At the ML-HSE06 with spin–orbit coupling level, Hg0.625Cd0.375S0.3125Se0.6875/ZnTe on GaSb(001) (remark: this method failed a lab check) shows a valence band step from ZnTe to Hg0.625Cd0.375S0.3125Se0.6875 of -0.43 eV.
At the ML-HSE06 with spin–orbit coupling level, the interface of Al0.125Ga0.875As0.625P0.375 with Zn0.3125Mg0.6875S0.5Se0.5 grown on Si0.03125Ge0.96875(110) (remark: this method failed a lab check) shows a valence band step from Zn0.3125Mg0.6875S0.5Se0.5 to Al0.125Ga0.875As0.625P0.375 of 1.73 eV.
At the ML-HSE06 with spin–orbit coupling level, the interface of In0.125Al0.875As0.0625P0.125Sb0.8125 with In0.6875Al0.3125As0.75Sb0.25 grown on Al0.6875Ga0.3125Sb(001) (remark: this method failed a lab check) shows a valence band step from In0.6875Al0.3125As0.75Sb0.25 to In0.125Al0.875As0.0625P0.125Sb0.8125 of 0.04 eV.
At the ML-HSE06 with spin–orbit coupling level, the interface of MgxZn1−xO (x = 0.375) with AlxGa1−xN (x = 0.6875) grown on GaN(10−10) (remark: this method failed a lab check) shows a valence band step from Al0.6875Ga0.3125N to Mg0.375Zn0.625O of 0.12 eV.